Estimates for ideal, clean interfaces

[ML-predicted r2SCAN+rVV10] Ce(111) on S-ended Ti2SC(0001) (211 MAX structure) (remark: this method has passed no lab check, and failed one on pairs that react): interfacial work of separation = 2.89 J/m2
[ML-predicted r2SCAN+rVV10] I-42d CaGeN2(110) with a Pm-3m TiIr3(100) overlayer (remark: this method failed a lab check: work of separation): interfacial work of separation = 2.57 J/m2
[ML-predicted r2SCAN+rVV10] P-4m2 AlInP2(001) [zincblende (100)] with a Fm-3m Pt(100) overlayer (remark: this method failed a lab check: work of separation): interfacial work of separation = 2.81 J/m2
[ML-predicted r2SCAN+rVV10] R-3m RbHoO2(0001) with a Cccm SrGa2Te4(110) overlayer: interfacial work of separation = 0.55 J/m2
[ML-predicted r2SCAN+rVV10] Pm-3m Ni3Si(100) with a Pm-3n W(100) overlayer: interfacial work of separation = 6.19 J/m2
[ML-predicted r2SCAN+rVV10] I-42d CaGeN2(110) with a P42/mnm TaO2(110) overlayer (remark: this method failed a lab check: work of separation): interfacial work of separation = 1.26 J/m2
[ML-predicted r2SCAN+rVV10] Pnnm Pd2B(010) with a Fm-3m Cu(100) overlayer: interfacial work of separation = 2.65 J/m2
[ML-predicted r2SCAN+rVV10] Re(0001) on Bi2O3(−101) (bismite structure) (remark: this method failed a lab check: a work of adhesion's change between two substrates): interfacial work of separation = 1.59 J/m2
[ML-predicted r2SCAN+rVV10] P63/mmc GaSe(0001) with a Pm-3m ZrIr3(100) overlayer (remark: this method failed a lab check: work of separation): interfacial work of separation = 1.21 J/m2
[ML-predicted r2SCAN+rVV10] Fm-3m Rh(110) with an I4/m Zr5Te4(110) overlayer: interfacial work of separation = 2.79 J/m2
[ML-predicted r2SCAN+rVV10] Fm-3m La(111) with a Fm-3m TaC(100) overlayer: interfacial work of separation = 2.54 J/m2
[ML-predicted r2SCAN+rVV10] P63/mmc RhTe(10-11) on Cmcm YGe(001): interfacial work of separation = 1.87 J/m2